# Learned estimates of DFT results for materials that may not exist

orthorhombic Sc5Mn2HgSe10 (space group Amm2) by ML-DFT-r2SCAN → modulus of elasticity in shear 26.3 GPa
cubic ordered Sr0.75Ca2.25Bi (space group F-43m) by ML-DFT-r2SCAN → modulus of elasticity in shear 14.7 GPa
orthorhombic CaNAl2 (space group Cmcm), (N_Al + Al_N) defect complex, charge: 0 by ML-DFT-r2SCAN → formation energy of a close antisite pair 5.75 eV
Pm-3m HoMg(110) on Cc Cu2GeS3(010) by ML-r2SCAN+rVV10 (remark: this method failed a lab check) → work of separation 2.80 J/m^2
orthorhombic Cs2Ce2S5 (space group Cmce) by ML-r2SCAN+rVV10 → ΔHf -1.90 eV atom⁻¹
orthorhombic Fe4CuAgN2 (space group Amm2) by ML-DFT-r2SCAN → ΔHf -0.02 eV atom⁻¹
Si31.4Ba4.1Hf1.9O46.3N16.3 glass by ML-r2SCAN with HSE06's shift (remark: a learned potential made the glass; this method failed a lab check) → predicted Tauc optical gap 5.05 eV
C2/c CaGa4O7(100) on I4/mmm Bi2O2Te(101) by ML-r2SCAN+rVV10 (remark: this method failed a lab check) → work of separation 1.30 J/m^2
trigonal C2H5N5 (space group P31) by ML-r2SCAN+rVV10 → average electron effective mass 6.6 m_e
Hf-Al-O glass (cation ratio Hf:Al = 79:21) by ML-DFT-r2SCAN (remark: a learned potential made the glass) → ε(0) 17.2
amorphous Si64Al27Li9 oxide by ML-r2SCAN with HSE06's shift (remark: a learned potential made the glass; this method failed a lab check) → predicted Tauc optical gap 6.73 eV
LuS(100) deposited on LaRhO3(100) by ML-r2SCAN+rVV10 with HSE06 band edges (remark: this method failed a lab check) → φBn 0.82 eV
Pt (space group Fm-3m), dilute Mn solute by ML-DFT-r2SCAN → E_sol relative to the pure solute element -2.15 eV
NbTa on amorphous Al2O3, interfacial oxygen 7 nm⁻² by ML-DFT-r2SCAN (remark: a learned potential made the glass; this method failed a lab check) → effective work function 4.34 eV
orthorhombic MnAlF5 (space group Immm) by ML-DFT-HSE06 → predicted electronic band gap 5.98 eV
Te-Ge-Si glass (12 at.% Ge and 8 at.% Si, balance Te) by ML-r2SCAN+D3 (remark: a learned potential made the glass) → form. energy 0.07 eV atom⁻¹
CuC2OH2Br (2L) by ML-r2SCAN+rVV10 (remark: this method failed a lab check) → work of separation 0.253 J/m^2
YCoNiSi2 (space group I-4m2) by ML-DFT-HSE06 → predicted electronic band gap 0.00 eV
orthorhombic Ag2Zn3SiAs4 (space group Pmma) by ML-DFT-r2SCAN → predicted electronic band gap 0.00 eV
Sr0.5Pb0.5TiO3/SrTiO3 heterostructure, pseudomorphic on La0.5Bi0.5AlO3(001) by an ML model of a dielectric-dependent hybrid + SOC (remark: this method failed a lab check) → CBO (SrTiO3 − Sr0.5Pb0.5TiO3) 0.07 eV
Cu2SnTe3 (space group Cmc21) by ML-DFT-HSE06 → predicted electronic band gap 0.45 eV
orthorhombic CuAu2O4 (space group Cmmm) by ML-DFT-r2SCAN → average electron effective mass 1.72 m_e
monoclinic YSiHBrF3 (22-1) (space group P2/m), from the bulk band edges by ML-DFT-HSE06 → ionisation energy 6.10 eV
monoclinic ordered Cs0.2K0.4Na0.4I0.5Br0.5 (space group C2/m) by ML-r2SCAN+rVV10 → valence-band hole effective mass 3.02 m_e